To the reader: each result here is what a machine-learned model estimates the named functional would give, not a calculation or measurement. Some random noise has been added.

At the ML-DFT-HSE06 level, the incremental interstitial binding energy for a single platinum interstitial held at a vacancy decorated with four Sb on adjacent substitutional sites in Si (elemental silicon) (remark: all defects neutral) is 1.3 eV.
The table lists the ML-DFT-r2SCAN dopant segregation energy (best interface site relative to the semiconductor interior, negative if the interface is preferred) for the Se_Si substitutional defect sitting between the Pd (fcc) film and the Si(111) surface (remark: an idealized interface) as about -2.08 eV.
Here the pair binding energy for neutral pair from neutral constituents (energy cost of separating the pair) for a substitutional barium impurity paired with a substitutional magnesium impurity in diamond-cubic Ge (Fd3̄m) is given by ML-DFT-HSE06 as 2.2 eV.
Q: What is the ML-DFT-HSE06 binding energy (positive if they attract) (between neutral defects) for H on Ge's site next to interstitial Ta in zinc-blende SiGe (F-43m, an ordered alloy)? A: 3.0 eV.
The binding energy (positive if they attract) (between neutral defects) that ML-DFT-HSE06 assigns to a pair made of Co on the Ca site and N on the F site in fluorite CaF2 is 7.2 eV.
For an interface holding 8.2 aluminum atoms per square nanometre between RuAl(110) and HfO2(111) (baddeleyite structure) (remark: not checked against measurements), the ML-DFT-r2SCAN relaxed film-substrate work of separation is 1.6 J/m².
Going by ML-DFT-HSE06, the pair binding energy for a pair of adjacent defects in monolayer WS2 comprising substitutional hydrogen on the S site and the molybdenum adatom (remark: all defects neutral) should be 2.2 eV.
Method: ML-DFT-HSE06; property: association energy (> 0 is attractive) for neutral defects; structure: a defect pair of Ca incorporated on the Ge sublattice and Nb incorporated on the Si sublattice in zinc-blende SiGe (ordered alloy); value: 3.05 eV.
Question: For Co on Si's site next to O on Ge's site in zinc-blende SiGe (F-43m, an ordered alloy), what is the binding energy (positive if they attract) (between neutral defects) in ML-DFT-HSE06? Answer: 1.5 eV.
With the ML-DFT-r2SCAN functional, the relaxed separation work (lower of the values for leaving the impurity on the film or on the substrate) for TiN(001) deposited over carbon at an areal density of 7.9 nm^-2 on Si2N2O(110) (sinoite structure) (remark: not checked against measurements) works out to 0.76 J/m².
We consider the interface between Bi(0001) and Ta2C(01-12) (anti-CdI2 structure) containing 0.38 ML of carbon (remark: this method has passed no lab check, and failed one on pairs that react), for which the ML-r2SCAN+rVV10 relaxed separation work is 1.37 J/m².
Question: For a vacancy–W defect pair (Va_Se–W_i) in 2H-tungsten diselenide, what is the binding energy (positive if they attract) (between neutral defects) in ML-DFT-HSE06? Answer: 2.8 eV.
The defect-pair binding energy obtained with ML-DFT-HSE06 for oxygen occupying one Se site in the first coordination shell of the W_Mo substitutional defect in monolayer MoSe2 (remark: all defects neutral) is 0.1 eV.
As for an interstitial carbon atom at the boundary between Ge(001) and a film of Al (fcc) (remark: an idealized interface), the dopant segregation energy with ML-DFT-r2SCAN comes out at -3.72 eV.
We report the ML-DFT-r2SCAN bulk-to-interface transfer energy (dopant energy at the best interface site minus that in the semiconductor) for the Se_Si substitutional defect in the interfacial region of Er5Si3/Si(001) (remark: an idealized interface) as -2.8 eV.
The predicted association energy (energy released on pairing) for neutral defects for a pair made of substitutional nickel on the boron site and substitutional carbon on the arsenic site in cubic boron arsenide, using ML-DFT-HSE06, is 1.0 eV.
Next is an interstitial palladium atom at the plane of contact between TaNi2 and Ge(111) (remark: an idealized interface), where ML-DFT-r2SCAN puts the interface segregation energy (referenced to the dopant inside the semiconductor, negative if the best interface site attracts it) at -2.2 eV.
When chlorine at an interstitial site at the interface of Si(111) with an overlayer of Pt2Si (remark: an idealized interface) is treated with ML-DFT-r2SCAN, the best-site segregation energy (interface minus semiconductor interior) is about -0.7 eV.
